LiGaAs2Se7 [C2]; ML-DFT (r2SCAN); clamped-ion dielectric permittivity ε(∞) 7.60
Pb2(BO3)Br [P2_12_12, #18]; ML-hybrid DFT (HSE06); clamped-ion dielectric permittivity ε(∞) 3.96
Cu4Fe2O5 [C2]; ML-r²SCAN+U and HSE06; clamped-ion dielectric permittivity ε(∞) 5.85
FeCoAg6C12N12 [Pca2_1, #29]; ML-DFT (r2SCAN); electronic part of the relative permittivity at the r²SCAN level 3.45
Ba2TiO3F2 [P4/nmm, #129]; ML-DFT (r2SCAN); clamped-ion dielectric permittivity ε(∞) 3.59
Eu3Zn2FeO6 [P6_3/mmc, #194]; ML-DFT (r2SCAN); electronic part of the relative permittivity at the r²SCAN level 6.79
GaMg2VO6 [Pnma, #62]; ML-DFT (r2SCAN); clamped-ion dielectric permittivity ε(∞) 3.95
RbBa3NbO6 [R-3c, #167]; ML-DFT (r2SCAN); clamped-ion dielectric permittivity ε(∞) 3.94
NiPdF4 [I4/mcm, #140]; ML-DFT (r2SCAN); clamped-ion dielectric permittivity ε(∞) 3.39
NaMgBO3 [P2_1/c, #14]; ML-DFT (r2SCAN); clamped-ion dielectric permittivity ε(∞) 2.50
Y2TiO5 [Pnma, #62]; ML-DFT (r2SCAN); clamped-ion dielectric permittivity ε(∞) 4.16
Cs10Rb5H9I4Cl2 [C2/m, #12]; ML-r²SCAN and r²SCAN+rVV10; clamped-ion dielectric permittivity ε(∞) 2.68
La4Y2Sc3As9 [P-1, #2]; ML-hybrid DFT (HSE06); clamped-ion dielectric permittivity ε(∞) 13.8
ScAl2V6Fe3O24 [P-1]; ML-HSE06, on the structure from r²SCAN+U; clamped-ion dielectric permittivity ε(∞) 4.20
YCuSe2 [P2_12_12_1, #19]; ML-DFT (r2SCAN); clamped-ion dielectric permittivity ε(∞) 8.7
Tl4Se3S3O18 [P4/mmm, #123]; ML-hybrid DFT (HSE06); clamped-ion dielectric permittivity ε(∞) 3.01